All results below come from a machine-learned surrogate that estimates what the named method would give; none is a calculation or measurement. Some random noise has been added.

The surrogate HSE06 hybrid DFT binding energy (positive if they attract) (between neutral defects) for the Mn-vacancy pair (Mn_W–V_W) in 2H-WSe2 is 0.66 eV.
According to surrogate HSE06 hybrid DFT, the E_bind (positive means attraction) for neutral pair from neutral constituents for Sn on B's site next to interstitial Al in BN (F-43m) equals -0.2 eV.
With exchange and correlation described by surrogate HSE06 hybrid DFT, the binding energy Eb (positive if bound) for neutral defects for the vanadium interstitial neighboring the Au interstitial in monoclinic Ga₂O₃ is 0.5 eV.
The surrogate HSE06 hybrid DFT functional places the binding energy (positive if they attract) (between neutral defects) for an Ag substitutional on Hf neighboring a vanadium interstitial in HfO₂ (Pca2₁, #29) at 6.71 eV.
The surrogate HSE06 hybrid DFT data give the binding energy (neutral pair from neutral constituents, energy released on pairing) for a magnesium–aluminum defect pair (Mg_Ga–Al_i) in zinc-blende GaSb (F-43m) as about 1.5 eV.
Surrogate HSE06 hybrid DFT binding energy (positive if they attract) (between neutral defects) for the ruthenium–vacancy complex (Ru<sub>Ga</sub>–V<sub>P</sub>) in zinc-blende gallium(III) phosphide (F-43m, No. 216): 0.88 eV.
The binding energy E_b (neutral pair from neutral constituents, positive if bound) for the P–Sc complex (P_N–Sc_Al) in AlN, according to surrogate HSE06 hybrid DFT, is 0.4 eV.
The surrogate HSE06 hybrid DFT complex binding energy for neutral pair from neutral constituents (> 0 is attractive) for Ca on Ga's site next to F on Sb's site in zinc-blende GaSb (F-43m) is about 3.06 eV.
What does surrogate HSE06 hybrid DFT give for the binding energy (positive if they attract) (between neutral defects) of interstitial Hf next to interstitial Nb in alpha-SnO (P4/nmm)? -0.2 eV.
For the binding energy (positive if they attract) (between neutral defects) for a complex of an oxygen vacancy defect and antimony incorporated on the oxygen sublattice in MgO (magnesia), the surrogate HSE06 hybrid DFT value is 3.7 eV.
The E$_{b}$ (neutral defects, energy cost of separating the pair) that surrogate HSE06 hybrid DFT assigns to Re incorporated on the B sublattice paired with a B-site vacancy in cubic BAs is 1.6 eV.
For a vacancy of O next to As on O's site in monoclinic ZrO2 (P21/c), the surrogate HSE06 hybrid DFT Eb (neutral pair from neutral constituents, > 0 is attractive) is about 3.11 eV.
For the Cr(i)-Co(i) associate in ZnTe (zinc telluride), we find the surrogate HSE06 hybrid DFT binding energy (positive if they attract) (between neutral defects) to be about 1.80 eV.
Surrogate HSE06 hybrid DFT | Si on Zr's site next to interstitial Co in monoclinic ZrO2 (P21/c) | binding energy of the complex for neutral pair from neutral constituents (positive means attraction) | about 2.1 eV
